Estimates, from a fitted model

# ML-estimated static dielectric constant; ML-estimated bulk modulus [GPa]
Ga4Er2BaO10, 13.9 130
Gd0.75In0.25GaSe3, 13.8 47.7
Na2Pb2Ge2O7, 15.0 48.3
Ir2Ca3O7, 14.0 156
C0.99Sb0.01, 5.8 375
NiMnEu2O6, 18.9 170
Ba3GeO5, 18.3 75
Sr2CuTe0.96Mo0.04O6, 14.2 127
CoNd2O4, 24.8 140
PtCdBa3O6, 14.3 109
Sr2CuSi2O7, 7.9 99
Sr2NiGe2O7, 9.1 94
Na0.99Ti0.6Hf0.4O2, 13.5 115
Li2GeWO6, 17.8 104
TiCO4, 19.1 55
RbScSe2O8, 8.4 27.4
PtP2Cl8O3, 4.07 10.5
Rb3ErGe2O7, 8.8 62
BeO0.6Te0.4, 10.0 81
Pr2TeNiO6, 17.5 117
NbBSe4, 11.5 35.1
Sc0.92Yb0.08BO3, 12.1 167
LiGaPdO3, 10.5 117
Ce2MgSnO6, 19.1 151
EuRb3C3O9, 7.1 39.8
Mg3Sr6Si8O25, 7.8 100
Na2SrC2S6, 8.0 21.2
SrSmGaO4, 18.6 139
Ca4Co3O10Pr, 15.9 138
Mn3H8P2O12, 7.5 54
CoSr3P2O9, 9.8 94
Rb8Nd2Na6B6S19, 8.3 21.1